Estimated by a model fitted to DFT

Q: What does ML-r2SCAN+rVV10 give for trigonal La2O2Se (0001)/cubic Na2Se (111)?
A: The work of separation per unit area is 0.38 J/m2.